Ti$_{2}$ZrZn (No. 12) was studied in ML-r²SCAN, where its Young's modulus equals 114 GPa.

Y3Ir2AgZn3 (P-62m) was studied in ML-r²SCAN, where its 550 nm reflectance equals 55.3 %.